crystal; theory; remark; ΔE_f [eV atom⁻¹]
Ge0.58Si0.22Te0.2 glass; ML-r2SCAN+rVV10; a learned potential made the glass; 0.1
Al0.45Ti0.33Hf0.22Ox glass; ML-r2SCAN+rVV10; a learned potential made the glass; -3.4
Te0.79Sb0.13Se0.08 glass; ML-r2SCAN+rVV10; a learned potential made the glass; 0.1
Ba0.53Te0.32S0.15 glass; ML-r2SCAN+rVV10; a learned potential made the glass; -1.6
amorphous Sb27Ge18Te21Se34; ML-r2SCAN+rVV10; a learned potential made the glass; -0.1
non-crystalline Fe0.74Si0.13Zr0.13; ML-DFT-r2SCAN; a learned potential made the glass; -0.1
non-crystalline W0.73Mo0.27; ML-DFT-r2SCAN; a learned potential made the glass; 0.4
amorphous Hf62P22B16 oxide; ML-r2SCAN+rVV10; a learned potential made the glass; -3.3